Estimates for ideal, clean interfaces

hexagonal LaZn5(10-10)/tetragonal NbGa3(112) by ML-r²SCAN+rVV10 -> work of interfacial separation 2.37 J m-2